# Values estimated by a neural network for real and hypothetical materials

[ML-r2SCAN+rVV10 with HSE06 band edges] LiAlO2(100) with a CuZn(110) overlayer: electron barrier = 2.64 eV
[ML-r2SCAN+rVV10 with HSE06 band edges] SrMoO4(001) with a CoAl(110) overlayer: electron barrier = 0.86 eV
[ML-r2SCAN+rVV10 with HSE06 band edges] Au(001) on ThO2(111) (fluorite structure): electron barrier = 3.19 eV
[ML-r2SCAN+rVV10 with HSE06 band edges] LiF(110) with a Pb(111) overlayer: electron barrier = 5.95 eV